Task: estimate the ML-r2SCAN+rVV10 result for a-C$_{95}$H$_5$ (ρ = 3.182 g/cm³) (remark: a learned potential made the glass).
Answer: formation energy 0.6 eV/atom

Q: What does ML-r2SCAN give for Co$_3$SiSn [Pnma]?
A: The plasma frequency is 2.5 eV.

Q: What does ML-r2SCAN give for a neutral Rh-site vacancy in Ni$_2$PRh [Cmcm] (in the rhodium-rich limit)?
A: The formation energy is 1.1 eV.

Task: estimate the ML-r2SCAN+rVV10 result for C$_{10}$H$_6$Br$_4$F$_2$CoN$_2$ [P$\bar{4}$b2].
Answer: formation energy -0.2 eV/atom

Task: estimate the ML-r2SCAN result for amorphous 26.8In$_2$O$_3$–47.1HfO$_2$–22.2ZnO–3.9Al$_2$O$_3$ (mol%) (remark: a learned potential made the glass).
Answer: static dielectric constant 17

Q: What does ML-r2SCAN+rVV10 give for C$_{20}$H$_{10}$Cl$_2$N$_2$O$_2$ [P$\bar{1}$] (remark: without LO-TO splitting)?
A: The highest zone-center phonon frequency is 3093 cm-1.

Task: estimate the ML-HSE06 result for amorphous Ni43Y34La23 oxynitride with 19% N (remark: a learned potential made the glass).
Answer: estimated gap with tail states 3.6 eV

Q: What does ML-r2SCAN give for Er$_5$Si$_4$ [C2]?
A: The shear modulus is 49 GPa.